Estimated by a model fitted to DFT

* P63/mmc NiSb(0001) on P63/mmc Ti(0001): estimated r²SCAN+rVV10 W<sub>sep</sub> 4.35 J/m²
* Mo-terminated MoB<sub>2</sub>(0001) (rhombohedral MoB<sub>2</sub> structure)/Sr(111) interface: estimated r²SCAN+rVV10 (remark: this method has passed no lab check, and failed one on pairs that react) W<sub>sep</sub> 2.06 J/m²
* Pm-3m NiAl(110) on I4/mmm In(110): estimated r²SCAN+rVV10 W<sub>sep</sub> 1.7 J/m²
* ferroelectric orthorhombic HfO<sub>2</sub>(210) deposited on BeSe(110): estimated r²SCAN+rVV10 W<sub>sep</sub> 1.24 J/m²
* Zr<sub>2</sub>Se(100) deposited on YGa<sub>2</sub>(11-20): estimated r²SCAN+rVV10 W<sub>sep</sub> 1.71 J/m²
* P63/mmc C(0001) on P21/c MoO2(010): estimated r²SCAN+rVV10 W<sub>sep</sub> 0.54 J/m²
* Fd-3m LaMg2(111) on I-42d CuAlSe2(101): estimated r²SCAN+rVV10 (remark: this method failed a lab check: work of separation) W<sub>sep</sub> 1.61 J/m²
* Al(100) deposited on CdBr<sub>2</sub>(0001): estimated r²SCAN+rVV10 (remark: this method failed a lab check: work of separation) W<sub>sep</sub> 0.22 J/m²
* P63/mmc Nb2GaC(0001) on Fm-3m YB12(111): estimated r²SCAN+rVV10 W<sub>sep</sub> 8.2 J/m²
* half-Heusler HoAuSn(110) on top of cubic K2PtCl6(110): estimated r²SCAN+rVV10 W<sub>sep</sub> 1.55 J/m²
* Na(100) deposited on hexagonal MoS<sub>2</sub>(0001): estimated r²SCAN+rVV10 (remark: this method failed a lab check: work of separation) W<sub>sep</sub> 0.74 J/m²
* NbRh<sub>3</sub>(100) deposited on Na<sub>3</sub>OCl(100): estimated r²SCAN+rVV10 (remark: this method failed a lab check: work of separation) W<sub>sep</sub> 2.04 J/m²